Q: What does ML-r2SCAN give for GaNiSbO$_{6}$ (#102)?
A: The elastic constant (C66) is 214 GPa.